Values estimated by a neural network for possibly hypothetical materials (not calculations):

When HgV2TeO7 in Pbcn is calculated with ML-r²SCAN+U (remark: without LO-TO splitting), the maximum zone-center phonon frequency (no LO-TO splitting) is 1005 1/cm. We ran ML-HSE06 on Ca2 Ge3 O10 Si1 in P-1, No. 2 and found that its enthalpy of formation is -2.36 eV per atom. We ran ML-r²SCAN+rVV10 with HSE06 band edges on a vacancy on the Ge sublattice in Ge1 S4 Sc2 in C2/m, No. 12 (remark: further charges may be stable) and found that its acceptor level (0/−1) above Ev is 0.09 eV. We ran ML-r²SCAN+rVV10 with HSE06 band edges on Fe(110) on Ta2O5(110) (B-type pentoxide structure) and found that its n-type Schottky barrier height is 1.26 eV. When P-4m2 AlInAs2(001) [zincblende (100)] on I4/mmm Sr2TiO4(110) is calculated with ML-r²SCAN+rVV10 with HSE06 band edges, the band offset VBM(AlInAs2) − VBM(Sr2TiO4) is 2.81 eV. When Br1 Fe3 O7 in P-1, No. 2 is calculated with ML-r2SCAN, the enthalpy of formation is -1.02 eV per atom. We ran ML-r2SCAN on Br6 C2 Cs4 N10 Sr3 in C2/m, No. 12 and found that its high-frequency dielectric constant ε∞ (r2SCAN) is 2.81. When F-43m GaP(110) on I4/mcm Nb5Si3(100) is calculated with ML-r²SCAN+rVV10 (remark: this method failed a lab check), the work of interfacial separation is 2.48 J/m². When CsLi(NH2)2 in P21 is calculated with ML-r2SCAN, the me* is 0.45 mₑ. We ran ML-r2SCAN on the (151) surface plane of B6 Mn6 Zn1 in Cmmm, No. 65 and found that its O adsorption energy (r2SCAN) is -1.06 eV. We ran ML-DD-RSH-CAM on Mg substituting for W in tungstia in Im-3, No. 204 (remark: further charges may be stable) and found that its acceptor level (0/−1) above Ev is 1.35 eV. When Au1 V3 in Pm-3n, No. 223 is calculated with ML-r²SCAN, quasi-harmonic to first order, the r2SCAN-calculated average linear thermal expansivity at room temperature is 9.3 10⁻⁶/K. We ran ML-r²SCAN+rVV10 with HSE06 band edges on Pnma Pt2Ge3(100) on I-42m Zr3GeO8(001) (remark: this method failed a lab check) and found that its n-type Schottky barrier height is 1.53 eV. We ran ML-r2SCAN on Ca3Au on top of a-ZrO2 (remark: a learned potential made the glass) and found that its unrelaxed work of adhesion is 3.06 J/m². When Al7 Au1 Sr2 in P4mm, No. 99 is calculated with ML-PBEsol, the electron-phonon resistivity at 300 K is 17.8 micro-ohm cm. We ran ML-r²SCAN+rVV10 with HSE06 band edges on 1T-TaSe2/1L PbI2 (remark: this method failed a lab check) and found that its n-type Schottky barrier height is 0.73 eV. We ran ML-r²SCAN+rVV10 on Ge41S36Si23 glass (remark: a learned potential made the glass) and found that its formation energy per atom (E_form) is -0.15 eV per atom. We ran ML-r²SCAN+rVV10 on Co5 La12 Np8 S4 Te6 in I4/mmm, No. 139 and found that its plasma energy is 1.95 eV. When Ge vacancy migration in Ge1 In2 in I-4m2, No. 119 (path: the easiest) is calculated with ML-r²SCAN on a learned potential's paths, the diffusion barrier is 0.75 eV. We ran ML-r2SCAN on the (02-3) surface of LiLaW2O8 in P-1 and found that its E_vac − E_VBM is 7.56 eV. When a neutral vacancy on the Co sublattice in Co4 Pr1 Th1 in F-43m, No. 216 (Co-rich limit) is calculated with ML-r2SCAN, the E_form is 0.42 eV. We ran ML-r2SCAN on W3Ba on amorphous Al2O3 (remark: a learned potential made the glass; this method failed a lab check) and found that its effective workfunction Φ_eff is 3.30 eV. When Si0.61Al0.39OxNy glass (N/(N+O) = 0.5) is calculated with ML-r2SCAN (remark: a learned potential made the glass), the DC dielectric constant is 7.9. We ran ML-r²SCAN+rVV10 with HSE06 band edges on the ZrAl3(101) (I4/mmm)/MoS2(0001) (R3m) interface (remark: this method failed a lab check) and found that its n-type Schottky barrier height is 0.56 eV.